Rough figures, taken from calculations and perturbed at random.

Property: binding energy of the complex (> 0 is attractive) for neutral defects; system: the complex formed by a C-on-N substitution and a Ge-on-Al substitution in wurtzite AlN (P6$_3$mc); approximate HSE06 value: 5.19 eV.
The binding energy of the complex (> 0 is attractive) for neutral defects obtained with approximate HSE06 for the complex formed by an O-on-N substitution and a vacant N site in wurtzite AlN is about 1.67 eV.
Density functional theory with approximate HSE06 puts the binding energy of the complex (> 0 is attractive) for neutral defects for the complex formed by a B-on-Ga substitution and a Si-on-As substitution in cubic GaAs (remark: B_Ga–Si_As(-1) can rearrange into a lower defect) at 0.14 eV.
For the binding energy of the complex (> 0 is attractive) for neutral defects of the complex formed by a N-on-O substitution and a vacant La site in hexagonal La$_2$O$_3$ (remark: the host may rearrange around N_O–v_La(0); the host may rearrange around v_La(0)), approximate HSE06 yields about 4.32 eV.
For the complex formed by a F-on-S substitution and a Re-on-Mo substitution in 2H-MoS$_2$ (remark: the donor level of Re_Mo is probably too deep), approximate HSE06 gives the binding energy of the complex (> 0 is attractive) for neutral defects as about 0.3 eV.
Next is the complex formed by a C-on-N substitution and a vacant N site in w-AlN, where approximate HSE06 puts the binding energy of the complex (> 0 is attractive) for neutral defects at about 3.4 eV.
